Surrogate-model predictions

crystal	system	method	remark	result
4H-SiC	Ge on Si's site next to Mg on C's site	ML-HSE06	-	fixed-charge binding energy (q = +1) 0.34 eV
crystalline InGaZnO4, with Ga and Zn ordered in rows	one Li atom in place of a host Ga atom paired with an interstitial H atom at nearest-neighbour distance	ML-HSE06	shallow levels aren't counted	CBM-referenced depth of ε(0/-1) 2.25 eV